At the ML-HSE06 + spin-orbit coupling level, Hg$_{0.5}$Zn$_{0.5}$S$_{0.3125}$Te$_{0.6875}$/Hg$_{x}$Mg$_{1-x}$Te (x = 0.5625), strained to CdTe (110) (remark: this method failed a lab check) shows a VBO (Hg$_{0.5}$Zn$_{0.5}$S$_{0.3125}$Te$_{0.6875}$ − Hg$_{0.5625}$Mg$_{0.4375}$Te) of 0.22 eV.
At the ML-HSE06 + spin-orbit coupling level, In$_{0.0625}$Al$_{0.4375}$Ga$_{0.5}$N/Al$_{x}$Ga$_{1-x}$N (x = 0.125), strained to GaN (0001) (remark: this method failed a lab check) shows a VBO (In$_{0.0625}$Al$_{0.4375}$Ga$_{0.5}$N − Al$_{0.125}$Ga$_{0.875}$N) of -0.13 eV.
According to ML-HSE06 + spin-orbit coupling, Al$_{0.8125}$Ga$_{0.1875}$As$_{0.5}$P$_{0.5}$/Al$_{0.3125}$Ga$_{0.6875}$As$_{0.9375}$Sb$_{0.0625}$, strained to GaAs (001) (remark: this method failed a lab check) has a VBO (Al$_{0.8125}$Ga$_{0.1875}$As$_{0.5}$P$_{0.5}$ − Al$_{0.3125}$Ga$_{0.6875}$As$_{0.9375}$Sb$_{0.0625}$) of -0.60 eV.
At the ML-HSE06 + spin-orbit coupling level, In$_{x}$Ga$_{1-x}$As (x = 0.5625)/In$_{x}$Al$_{1-x}$As (x = 0.0625), strained to In$_{0.045}$Ga$_{0.955}$As (001) (remark: this method failed a lab check) shows a VBO (In$_{0.5625}$Ga$_{0.4375}$As − In$_{0.0625}$Al$_{0.9375}$As) of 0.69 eV.
According to ML-HSE06 + spin-orbit coupling, GaAs$_{1-x}$P$_{x}$ (x = 0.625)/GaP, strained to AlP (001) (remark: this method failed a lab check) has a VBO (GaAs$_{0.375}$P$_{0.625}$ − GaP) of 0.27 eV.
According to ML-HSE06 + spin-orbit coupling, Zn$_{x}$Cd$_{1-x}$Se (x = 0.5625)/Zn$_{x}$Cd$_{1-x}$Se (x = 0.4375), strained to InP (001) (remark: this method failed a lab check) has a VBO (Zn$_{0.5625}$Cd$_{0.4375}$Se − Zn$_{0.4375}$Cd$_{0.5625}$Se) of 0.00 eV.
According to ML-HSE06 + spin-orbit coupling, GaAs$_{0.0625}$P$_{0.375}$Sb$_{0.5625}$/GaAs$_{1-x}$P$_{x}$ (x = 0.3125), strained to InP (001) (remark: this method failed a lab check) has a VBO (GaAs$_{0.0625}$P$_{0.375}$Sb$_{0.5625}$ − GaAs$_{0.6875}$P$_{0.3125}$) of 0.22 eV.
According to ML-HSE06 + spin-orbit coupling, GaAs$_{1-x}$Sb$_{x}$ (x = 0.3125)/Al$_{x}$Ga$_{1-x}$As (x = 0.0625), strained to GaAs (001) (remark: this method failed a lab check) has a VBO (GaAs$_{0.6875}$Sb$_{0.3125}$ − Al$_{0.0625}$Ga$_{0.9375}$As) of 0.52 eV.
At the ML-HSE06 + spin-orbit coupling level, GaN/Mg0.375Zn0.625O on GaN(0001) (remark: this method failed a lab check) shows a VBO (GaN − Mg$_{0.375}$Zn$_{0.625}$O) of 0.26 eV.
According to ML-HSE06 + spin-orbit coupling, GaAs$_{1-x}$Sb$_{x}$ (x = 0.125)/GaAs$_{1-x}$P$_{x}$ (x = 0.1875), strained to GaAs (110) (remark: this method failed a lab check) has a VBO (GaAs$_{0.875}$Sb$_{0.125}$ − GaAs$_{0.8125}$P$_{0.1875}$) of 0.29 eV.
At the ML-HSE06 + spin-orbit coupling level, Si$_{1-x}$Ge$_{x}$ (x = 0.21875)/Si$_{1-x}$Ge$_{x}$ (x = 0.125), strained to Si$_{0.09375}$Ge$_{0.90625}$ (001) (remark: this method failed a lab check) shows a VBO (Si$_{0.78125}$Ge$_{0.21875}$ − Si$_{0.875}$Ge$_{0.125}$) of 0.04 eV.
According to ML-HSE06 + spin-orbit coupling, In$_{0.5625}$Al$_{0.0625}$Ga$_{0.375}$As/AlAs$_{1-x}$Sb$_{x}$ (x = 0.4375), strained to GaAs (001) (remark: this method failed a lab check) has a VBO (In$_{0.5625}$Al$_{0.0625}$Ga$_{0.375}$As − AlAs$_{0.5625}$Sb$_{0.4375}$) of -0.01 eV.
At the ML-HSE06 + spin-orbit coupling level, Si$_{1-x}$Ge$_{x}$ (x = 0.25)/Ge$_{1-x}$Sn$_{x}$ (x = 0.125), strained to Si$_{0.375}$Ge$_{0.625}$ (001) (remark: this method failed a lab check) shows a VBO (Si$_{0.75}$Ge$_{0.25}$ − Ge$_{0.875}$Sn$_{0.125}$) of -0.87 eV.
At the ML-HSE06 + spin-orbit coupling level, Ge/MgS$_{1-x}$Se$_{x}$ (x = 0.3125), strained to Ge (001) (remark: this method failed a lab check) shows a VBO (Ge − MgS$_{0.6875}$Se$_{0.3125}$) of 2.45 eV.
At the ML-HSE06 + spin-orbit coupling level, Al$_{x}$Ga$_{1-x}$Sb (x = 0.4375)/GaSb, strained to AlSb (110) (remark: this method failed a lab check) shows a VBO (Al$_{0.4375}$Ga$_{0.5625}$Sb − GaSb) of -0.22 eV.
According to ML-HSE06 + spin-orbit coupling, Zn$_{x}$Mg$_{1-x}$Se (x = 0.875)/In$_{0.25}$Ga$_{0.75}$As$_{0.1875}$Sb$_{0.8125}$, strained to In$_{0.125}$Ga$_{0.875}$As (001) (remark: this method failed a lab check) has a VBO (Zn$_{0.875}$Mg$_{0.125}$Se − In$_{0.25}$Ga$_{0.75}$As$_{0.1875}$Sb$_{0.8125}$) of -1.99 eV.